Machine-learning estimates

ML-RPBE run on (101̄)-oriented monoclinic PtCr₂N surface (P2, #3) finished: RPBE adsorption energy of CH₃ = 0.42 eV
ML-RPBE run on (112̄0)-oriented hexagonal GaNi₃Ge₂ surface (P6/mmm, #191) finished: DFT-RPBE adsorption energy E_ads of O = 0.43 eV
ML-r2SCAN run on (011)-oriented orthorhombic Ga₅Pt₂Sr surface (Immm, #71) finished: r2SCAN-calculated adsorption energy E_ads for H₂O = -0.74 eV
ML-RPBE run on (001)-oriented tetragonal Sn₆Co₄Tc surface (I4̄2m, #121) finished: DFT-RPBE adsorption energy E_ads of H = -0.50 eV
ML-RPBE run on (121̄)-oriented triclinic Ca₂Mn₁₃I₂₄ surface (P1̄, #2) finished: RPBE adsorption energy of OH = 0.16 eV
ML-RPBE run on MgPdZn2 (Fm-3m), (211) surface finished: DFT-RPBE adsorption energy E_ads of H = 0.05 eV
ML-r2SCAN run on (100)-oriented orthorhombic Ni₂CuTi surface (Amm2, #38) finished: H adsorption energy (r2SCAN) = -0.84 eV
an ML model of the study of adsorption in HSE06 (starting from r²SCAN's structures) run on (112)-oriented tetragonal CaSe₂Al₂ surface (P4/nmm, #129) finished: adsorption energy E_ads of CO calculated with the HSE06 hybrid functional = -0.76 eV
ML-BEEF-vdW, on RPBE's structures run on (311̄)-oriented monoclinic InAu₆Sc₂ surface (C2/m, #12) finished: adsorption energy ΔE_H calculated with the BEEF-vdW functional = 0.02 eV
ML-r2SCAN run on Sc3GaO6 (Pcca), (010) surface finished: r2SCAN-calculated adsorption energy E_ads for OH = 0.91 eV
an ML model of the study of adsorption in HSE06+D4 (starting from r²SCAN's structures) run on (011)-oriented orthorhombic Ac₆SiSnS₄ surface (Pmma, #51) finished: adsorption energy of sulfur from HSE06 with the D4 dispersion correction = -2.49 eV
ML-RPBE run on (101̄3)-oriented hexagonal CuLiSb surface (P6₃mc, #186) finished: DFT-RPBE adsorption energy E_ads of N = 1.02 eV